Estimates, from a fitted model

Columns: ML-estimated unit-cell parameter c [Å]; ML-estimated formation enthalpy [eV/atom]; ML-estimated hardness [GPa]; ML-estimated highest phonon frequency [cm⁻¹]; ML-estimated average atomic volume [Å³]
Mn0.8Fe0.2CoGe (P63/mmc) is 5.9, -0.24, 5.8, 322, 12.56
F6MgRh (R-3) is 13.6, -2.47, 4.4, 632, 12.41
Na2ZrN2 (P-3m1) is 7.8, -1.01, 5.6, 549, 13.63
GdCo0.72Bi0.764Sb1.146 (P4/nmm) is 9.1, -0.68, 2.7, 215, 24.0
Cs2Se6W6 (No. 176) is 5.5, -0.67, 2.3, 294, 25.2
As4CaLi2Si (No. 121) is 8.2, -0.65, 4.0, 472, 20.1
Li2.8Fe0.2N (P6/mmm) is 6.1, -0.46, 4.8, 699, 11.16
InCo2Al3 (No. 123) is 6.5, -0.33, 6.5, 402, 14.63
BaLuFeZnO5 (No. 99) is 8.9, -2.66, 7.2, 707, 13.00
Lu0.75Pt0.25Fe10Re2 (No. 139) is 5.3, -0.03, 9, 341, 13.16
SrRu(BO3)2 (No. 148) is 14.9, -2.38, 7.3, 1263, 11.35
Cr0.2Fe1.8P (No. 189) is 3.72, -0.48, 9, 469, 11.29
TlH4NF4 (I41/a) is 9.6, -1.30, 0.59, 2571, 12.06
MnPd1.8Pt3.2P (No. 123) is 6.6, -0.45, 3.9, 329, 14.68
NaZn4SbO7 (P63mc) is 14.1, -1.81, 5.6, 701, 11.44
Cs4CdSb2I12 (No. 166) is 15.2, -1.01, 0.60, 163, 44.8